# Neural-network predictions for real and hypothetical materials

Compound, Method, Remark, Work of separation [J/m²]
RbTbS2(10-14) on La2O2Se(0001), ML-r2SCAN+rVV10, this method failed a lab check, 0.78